Properties predicted by machine learning for possibly hypothetical materials (not simulated directly)

ML-r²SCAN+D3 predicts that amorphous Ge42Si6Se33As19 (remark: a learned potential made the glass) has a formation energy of -0.1 eV per atom.
ML-r2SCAN predicts that amorphous La2O3–Al2O3–SiO2 (46.7 mol% La2O3, 20 mol% Al2O3, 33.3 mol% SiO2) (remark: a learned potential made the glass) has a formation energy of -3.5 eV per atom.
ML-r2SCAN predicts that amorphous Si43Sr28Sc19Ti10 oxynitride with 14% N (remark: a learned potential made the glass) has a formation energy of -3.0 eV per atom.
ML-r²SCAN+D3 gives amorphous Sb30Si19Te33S18 (remark: a learned potential made the glass) a formation energy of -0.1 eV per atom.